{"compound": "SrHfO3", "space_group": "I4/mcm", "system": "Nb on Hf's site", "method": "ML-DD-RSH-CAM", "remark": "further charges may be stable", "(+/0) donor level above the valence band [eV]": 4.8}
{"compound": "Ba6CaHf(BO3)6", "space_group": "No. 148", "system": "substitutional Ho impurity at the Ca site (Ho_Ca)", "method": "ML-r2SCAN with HSE06 band edges", "remark": "further charges may be stable; 4f levels left out", "(+/0) donor level above the valence band [eV]": 5.3}
{"compound": "Rb3ScBi2", "space_group": "No. 72", "system": "missing Bi atom (v_Bi)", "method": "ML-r2SCAN+rVV10 with HSE06 band edges", "remark": "further charges may be stable", "(+/0) donor level above the valence band [eV]": 0.9}
{"compound": "Li8TaNb7O24", "space_group": "No. 146", "system": "substitutional Zn impurity at the Li site (Zn_Li)", "method": "ML-HSE06", "remark": "further charges may be stable", "(+/0) donor level above the valence band [eV]": 4.4}
{"compound": "Ga7LuP8", "space_group": "No. 216", "system": "native Ga interstitial (Ga_i)", "method": "ML-HSE06", "remark": "further charges may be stable", "(+/0) donor level above the valence band [eV]": 2.1}
{"compound": "Ag4SiO4", "space_group": "No. 86", "system": "substitutional Al impurity at the Si site (Al_Si)", "method": "ML-HSE06", "remark": "further charges may be stable", "(+/0) donor level above the valence band [eV]": 0.1}
{"compound": "α-MgSO4", "system": "substitutional Al impurity at the Mg site (Al_Mg)", "method": "ML-HSE06", "remark": "further charges may be stable", "(+/0) donor level above the valence band [eV]": 5.3}
{"compound": "CuTmO2", "space_group": "P63/mmc", "system": "interstitial H", "method": "ML-DD-RSH-CAM", "remark": "further charges may be stable; 4f levels left out", "(+/0) donor level above the valence band [eV]": 2.0}
{"compound": "BaZrO3", "space_group": "Pm-3m", "system": "Cl on O's site", "method": "ML-HSE06", "remark": "further charges may be stable", "(+/0) donor level above the valence band [eV]": 4.7}
{"compound": "BaAl4O7", "space_group": "No. 31", "system": "substitutional Cr impurity at the Al site (Cr_Al)", "method": "ML-r2SCAN with HSE06 band edges", "remark": "further charges may be stable", "(+/0) donor level above the valence band [eV]": 3.4}
{"compound": "Mg2AlO2P", "space_group": "No. 36", "system": "Al-on-Mg antisite defect (Al_Mg)", "method": "ML-HSE06", "remark": "further charges may be stable", "(+/0) donor level above the valence band [eV]": 3.2}
{"compound": "LaVO4", "space_group": "No. 141", "system": "H interstitial (H_i)", "method": "ML-DD-RSH-CAM", "remark": "further charges may be stable", "(+/0) donor level above the valence band [eV]": 3.6}
{"compound": "CaCO3", "space_group": "No. 167", "system": "substitutional La impurity at the Ca site (La_Ca)", "method": "ML-HSE06", "remark": "further charges may be stable", "(+/0) donor level above the valence band [eV]": 5.7}
{"compound": "SnSe2", "space_group": "P-3m1", "system": "interstitial Sn", "method": "ML-HSE06", "remark": "further charges may be stable", "(+/0) donor level above the valence band [eV]": 1.3}
{"compound": "C6H5K2RbO7", "space_group": "No. 2", "system": "substitutional I impurity at the O site (I_O)", "method": "ML-r2SCAN+rVV10 with HSE06 band edges", "remark": "further charges may be stable", "(+/0) donor level above the valence band [eV]": 3.1}
{"compound": "Ca3(BO3)2", "space_group": "No. 2", "system": "H interstitial (H_i)", "method": "ML-DD-RSH-CAM", "remark": "further charges may be stable", "(+/0) donor level above the valence band [eV]": 5.1}
{"compound": "Mg2TaN3", "space_group": "No. 36", "system": "missing Ta atom (v_Ta)", "method": "ML-HSE06", "remark": "further charges may be stable", "(+/0) donor level above the valence band [eV]": 2.4}
{"compound": "SrY2ZrO6", "space_group": "R3", "system": "O vacancy", "method": "ML-r2SCAN with HSE06 band edges", "remark": "further charges may be stable", "(+/0) donor level above the valence band [eV]": 4.3}
{"compound": "K2CO3", "space_group": "C2/c", "system": "interstitial H", "method": "ML-r2SCAN with HSE06 band edges", "remark": "further charges may be stable", "(+/0) donor level above the valence band [eV]": 3.1}
{"compound": "orthorhombic perovskite KCaF3", "system": "substitutional Nd impurity at the Ca site (Nd_Ca)", "method": "ML-HSE06", "remark": "further charges may be stable; 4f levels left out", "(+/0) donor level above the valence band [eV]": 8.3}
{"compound": "Ge(SO3)2", "space_group": "No. 14", "system": "substitutional Cl impurity at the O site (Cl_O)", "method": "ML-r2SCAN with HSE06 band edges", "remark": "further charges may be stable", "(+/0) donor level above the valence band [eV]": 2.6}
{"compound": "SrAg3GaSe4", "space_group": "Pnna", "system": "Se vacancy", "method": "ML-HSE06", "remark": "further charges may be stable", "(+/0) donor level above the valence band [eV]": 0.5}
{"compound": "K3OCl", "space_group": "No. 221", "system": "substitutional Fe impurity at the K site (Fe_K)", "method": "ML-HSE06", "remark": "further charges may be stable", "(+/0) donor level above the valence band [eV]": 1.8}
{"compound": "CaSr2F6", "space_group": "I4/mmm", "system": "F vacancy", "method": "ML-HSE06", "remark": "further charges may be stable", "(+/0) donor level above the valence band [eV]": 7.6}
{"compound": "Sr4YNbO8", "space_group": "No. 14", "system": "missing O atom (v_O)", "method": "ML-r2SCAN with HSE06 band edges", "remark": "further charges may be stable", "(+/0) donor level above the valence band [eV]": 4.1}
{"compound": "Mg3Al2P4", "space_group": "No. 15", "system": "native P interstitial (P_i)", "method": "ML-r2SCAN with HSE06 band edges", "remark": "further charges may be stable", "(+/0) donor level above the valence band [eV]": 0.8}
{"compound": "As2S3", "space_group": "No. 2", "system": "substitutional O impurity at the As site (O_As)", "method": "ML-DD-RSH-CAM", "remark": "further charges may be stable", "(+/0) donor level above the valence band [eV]": 1.0}
{"compound": "CdZnTe2", "space_group": "No. 8", "system": "missing Te atom (v_Te)", "method": "ML-HSE06", "remark": "further charges may be stable", "(+/0) donor level above the valence band [eV]": 0.6}
{"compound": "alpha-HfW2O8", "system": "substitutional Nb impurity at the Hf site (Nb_Hf)", "method": "ML-HSE06", "remark": "further charges may be stable", "(+/0) donor level above the valence band [eV]": 3.7}
{"compound": "HfZrCuO5", "space_group": "P-1", "system": "interstitial O", "method": "ML-r2SCAN with HSE06 band edges", "remark": "further charges may be stable", "(+/0) donor level above the valence band [eV]": 0.9}
{"compound": "NaPbB5O9", "space_group": "No. 14", "system": "substitutional F impurity at the O site (F_O)", "method": "ML-r2SCAN with HSE06 band edges", "remark": "further charges may be stable", "(+/0) donor level above the valence band [eV]": 4.4}
{"compound": "CaZrGeO5", "space_group": "No. 2", "system": "substitutional La impurity at the Ca site (La_Ca)", "method": "ML-HSE06", "remark": "further charges may be stable", "(+/0) donor level above the valence band [eV]": 5.1}